Estimated by a model fitted to DFT

formula & theory & remark & result \\
\hline
Pm-3m TiRe(111) on I4/mmm Mn2Au(103) & estimated r²SCAN+rVV10 & - & ideal work of separation (W$_{sep}$) 3.62 J/m² \\
Al$_3$Sc (111)/Si-terminated W5Si3-structured Mo$_5$Si$_3$ (110) interface & estimated r²SCAN+rVV10 & this method has passed no lab check, and failed one on pairs that react & separation work 2.42 J/m² \\
Fd-3m Ti2C(110) on Fd-3m LaNi2(110) & estimated r²SCAN+rVV10 & - & ideal work of separation (W$_{sep}$) 3.61 J/m² \\
P4/nmm NdOCl(001) on R-3m Ba3P2O8(0001) & estimated r²SCAN+rVV10 & - & ideal work of separation (W$_{sep}$) 0.26 J/m² \\